AgCuAl2S4 (space group I-4)
functional: ML-r2SCAN
remark: without LO-TO splitting
highest optical phonon frequency at Γ: 449 1/cm

rhombohedral Ca4IrO12RuSc2 (space group R3)
functional: ML-r2SCANh
remark: without LO-TO splitting
highest optical phonon frequency at Γ: 789 1/cm

tetragonal GaO9Ta3 (space group I4/mmm)
functional: ML-r2SCAN
remark: without LO-TO splitting
highest optical phonon frequency at Γ: 949 1/cm

trigonal K6OTe2 (space group P-3m1)
functional: ML-r2SCAN+rVV10
remark: without LO-TO splitting
highest optical phonon frequency at Γ: 296 1/cm

orthorhombic AgAsO4Pd (space group Imma)
functional: ML-r2SCAN
remark: without LO-TO splitting
highest optical phonon frequency at Γ: 738 1/cm

tetragonal CrW7 (space group P4/mmm)
functional: ML-r2SCAN
remark: without LO-TO splitting
highest optical phonon frequency at Γ: 274 1/cm

trigonal Au4Mg3O12Pt3Tl2 (space group P3)
functional: ML-r2SCAN
remark: without LO-TO splitting
highest optical phonon frequency at Γ: 697 1/cm

orthorhombic CuSe4Tl2V (space group Pmn2_1)
functional: ML-r2SCAN+rVV10
remark: without LO-TO splitting
highest optical phonon frequency at Γ: 367 1/cm

monoclinic Cs2O12SnW3 (space group C2/m)
functional: ML-r2SCAN
remark: without LO-TO splitting
highest optical phonon frequency at Γ: 962 1/cm

RuSn2H6 (space group Fm-3m)
functional: ML-r2SCAN+rVV10
remark: without LO-TO splitting
highest optical phonon frequency at Γ: 2034 1/cm

S3Al2Si3O12 (space group Ia-3d)
functional: ML-r2SCAN+U
remark: without LO-TO splitting
highest optical phonon frequency at Γ: 1158 1/cm

monoclinic BaGd2Li6O9Zn2 (space group P2_1/m)
functional: ML-r2SCAN
remark: without LO-TO splitting
highest optical phonon frequency at Γ: 671 1/cm

triclinic O12Ra3SrW2Zn2 (space group P1)
functional: ML-r2SCAN
remark: without LO-TO splitting
highest optical phonon frequency at Γ: 830 1/cm

Zn3TeS2 (space group Cc)
functional: ML-r2SCAN
remark: without LO-TO splitting
highest optical phonon frequency at Γ: 307 1/cm

tetragonal BeTe2Zn (space group P-4m2)
functional: ML-r2SCAN+rVV10
remark: without LO-TO splitting
highest optical phonon frequency at Γ: 472 1/cm

monoclinic AuCs2KN6Se6 (space group P2_1/c)
functional: ML-r2SCAN
remark: without LO-TO splitting
highest optical phonon frequency at Γ: 1527 1/cm